# ML estimates for known or invented materials (not first-principles results)

With ML-HSE06 + spin-orbit coupling, we obtain for Al0.0625Ga0.9375N/In0.1875Al0.8125N on Al0.1875Ga0.8125N(10−10) (remark: this method failed a lab check) an electron barrier from the first layer into the second of 0.16 eV.
Calculations on the junction between InAlSb (In content 25%) and AlAsSb (Sb content 87.5%) on InP(001) with ML-HSE06 + spin-orbit coupling (remark: this method failed a lab check) yield an electron barrier from the first layer into the second of 0.04 eV.
Calculations on the junction between MgS and Zn0.6875Mg0.3125S0.8125Te0.1875 on Si0.65625Ge0.34375(001) with ML-HSE06 + spin-orbit coupling (remark: this method failed a lab check) yield an electron barrier from the first layer into the second of -0.33 eV.
With ML-HSE06 + spin-orbit coupling, we obtain for the junction between GaAsP (P content 81.25%) and GaAsP (P content 6.25%) on Al0.5625Ga0.4375P(110) (remark: this method failed a lab check) an electron barrier from the first layer into the second of -0.20 eV.
Calculations on the junction between AlSb and Zn0.3125Mg0.6875Se0.0625Te0.9375 on GaSb(110) with ML-HSE06 + spin-orbit coupling (remark: this method failed a lab check) yield an electron barrier from the first layer into the second of 0.11 eV.
With ML-HSE06 + spin-orbit coupling, we obtain for the junction between In0.25Al0.4375Ga0.3125N and AlGaN (Al content 25%) on GaN(0001) (remark: this method failed a lab check) an electron barrier from the first layer into the second of 0.51 eV.
Calculations on the junction between AlGaAs (Al content 37.5%) and ZnSTe (Te content 75%) on GaAs(001) with ML-HSE06 + spin-orbit coupling (remark: this method failed a lab check) yield an electron barrier from the first layer into the second of 0.16 eV.
With ML-HSE06 + spin-orbit coupling, we obtain for the junction between InGaAs (In content 25%) and Hg0.25Zn0.375Mg0.375S0.0625Se0.9375 on InP(001) (remark: this method failed a lab check) an electron barrier from the first layer into the second of 0.20 eV.
Calculations on the junction between InAsSb (Sb content 12.5%) and InAlSb (In content 6.25%) on In0.0625Al0.9375Sb(001) with ML-HSE06 + spin-orbit coupling (remark: this method failed a lab check) yield an electron barrier from the first layer into the second of 1.48 eV.
Calculations on the junction between SiGe (Ge content 56.25%) and SiGe (Ge content 12.5%) on Si(001) with ML-HSE06 + spin-orbit coupling (remark: this method failed a lab check) yield an electron barrier from the first layer into the second of -0.16 eV.
With ML-HSE06 + spin-orbit coupling, we obtain for the junction between In0.5625Al0.4375As0.3125Sb0.6875 and AlAsSb (Sb content 75%) on GaSb(001) (remark: this method failed a lab check) an electron barrier from the first layer into the second of 0.30 eV.
Calculations on the junction between ZnCdSe (Zn content 43.75%) and AlGaSb (Al content 37.5%) on GaSb(001) with ML-HSE06 + spin-orbit coupling (remark: this method failed a lab check) yield an electron barrier from the first layer into the second of 0.85 eV.
With ML-HSE06 + spin-orbit coupling, we obtain for the junction between CdSe and CdS0.1875Se0.3125Te0.5 on Cd0.5Mg0.5Te(001) (remark: this method failed a lab check) an electron barrier from the first layer into the second of 0.25 eV.
With ML-HSE06 + spin-orbit coupling, we obtain for the junction between AlSb and In0.0625Ga0.9375As0.9375P0.0625 on Al0.375Ga0.625Sb(001) (remark: this method failed a lab check) an electron barrier from the first layer into the second of -1.24 eV.
Calculations on the junction between InP and Si0.15625Ge0.8125Sn0.03125 on Ge(001) with ML-HSE06 + spin-orbit coupling (remark: this method failed a lab check) yield an electron barrier from the first layer into the second of 0.13 eV.
With ML-HSE06 + spin-orbit coupling, we obtain for the junction between SiGe (Ge content 78.125%) and Si on Si(110) (remark: this method failed a lab check) an electron barrier from the first layer into the second of -0.12 eV.